Estimates for ideal, clean interfaces

With ML-r²SCAN+rVV10, we obtain for hexagonal Nb2AlC(0001) deposited on cubic Mg2Si(111) (remark: this method failed a lab check: work of separation) a work of separation W_sep of 2.51 J m⁻².
Calculations on monoclinic NdSe2(10-2) deposited on orthorhombic CaBr2(100) with ML-r²SCAN+rVV10 yield a work of separation W_sep of 0.5 J m⁻².
With ML-r²SCAN+rVV10, we obtain for tetragonal NbRu(111) deposited on delafossite PtCoO2(01-12) a work of separation W_sep of 3.26 J m⁻².
With ML-r²SCAN+rVV10, we obtain for cubic HfB12(111) deposited on cubic ZrB12(111) a work of separation W_sep of 6.5 J m⁻².
With ML-r²SCAN+rVV10, we obtain for F-43m ScNiSb(110) on P4/nmm BaHCl(001) a work of separation W_sep of 0.47 J m⁻².
With ML-r²SCAN+rVV10, we obtain for cubic LaSe(100) deposited on cubic spinel ZnAl2S4(100) (remark: this method failed a lab check: work of separation) a work of separation W_sep of 1.04 J m⁻².
Calculations on HfO2(001) (Pbca) deposited on NaCl-type NdN(100) with ML-r²SCAN+rVV10 yield a work of separation W_sep of 1.89 J m⁻².
With ML-r²SCAN+rVV10, we obtain for trigonal Ta2C(0001) deposited on 4H SiC(0001)A (remark: this method failed a lab check: work of separation) a work of separation W_sep of 5.39 J m⁻².
With ML-r²SCAN+rVV10, we obtain for cubic LiZn(111) deposited on cubic TaN(100) a work of separation W_sep of 1.49 J m⁻².
Calculations on trigonal La2O3(0001) deposited on cubic SnTe(111) with ML-r²SCAN+rVV10 yield a work of separation W_sep of 0.33 J m⁻².
Calculations on orthorhombic Ni2Si(001) deposited on body-centered cubic Mo(110) with ML-r²SCAN+rVV10 yield a work of separation W_sep of 4.89 J m⁻².
With ML-r²SCAN+rVV10, we obtain for rutile-type RuO2(100) deposited on orthorhombic Cr3C2(001) a work of separation W_sep of 4.12 J m⁻².
With ML-r²SCAN+rVV10, we obtain for Fd-3m LaMg2(111) on Fm-3m K2Pt(111) (remark: this method failed a lab check: work of separation) a work of separation W_sep of 1.32 J m⁻².
Calculations on tetragonal CoPt(100) deposited on orthorhombic PtGe2(101) with ML-r²SCAN+rVV10 yield a work of separation W_sep of 3.02 J m⁻².
Calculations on Fd-3m YIr2(110) on P63/mmc NiSb(0001) with ML-r²SCAN+rVV10 yield a work of separation W_sep of 3.78 J m⁻².
With ML-r²SCAN+rVV10, we obtain for β-ZrMo2O8(20-1) deposited on orthorhombic Rb2Se3(110) a work of separation W_sep of 0.7 J m⁻².
With ML-r²SCAN+rVV10, we obtain for CrSi2-type TaGe2(10-11) deposited on cubic RbI(100) (remark: this method failed a lab check: work of separation) a work of separation W_sep of 0.34 J m⁻².
With ML-r²SCAN+rVV10, we obtain for the Al3Sc(111)/CaO(001) interface (remark: this method failed a lab check: a work of adhesion's change between two substrates) a work of separation W_sep of 0.75 J m⁻².
With ML-r²SCAN+rVV10, we obtain for hexagonal Li3As(0001) deposited on rhombohedral NaHoS2(0001) a work of separation W_sep of 0.85 J m⁻².
With ML-r²SCAN+rVV10, we obtain for Pa-3 PdAs2(110) on Pm-3m Ni3Si(110) a work of separation W_sep of 3.27 J m⁻².
Calculations on P4/nmm AgLaOS(001) on P63/mmc InGaO3(11-20) with ML-r²SCAN+rVV10 yield a work of separation W_sep of 1.28 J m⁻².
Calculations on cubic CoAl(111) deposited on hexagonal Ti2InN(0001) with ML-r²SCAN+rVV10 yield a work of separation W_sep of 5.07 J m⁻².
Calculations on P63/mmc Pt2B(10-10) on Fd-3m YNi2(111) with ML-r²SCAN+rVV10 yield a work of separation W_sep of 3.79 J m⁻².
With ML-r²SCAN+rVV10, we obtain for Pm-3m RuAl(111) on P-3m1 CaZn2As2(0001) (remark: this method failed a lab check: work of separation) a work of separation W_sep of 3.47 J m⁻².